Within ML-r2SCAN+U+rVV10, monoclinic SrCa4ThC2N2 (space group C2/c, monoclinic) is found to have a formation energy of -0.60 eV/atom.